At the ML-r²SCAN, over all directions level, Tl4Ca8AlNb10ReO40 (P4/m, tetragonal) shows an average electron effective mass of 1.6 m0.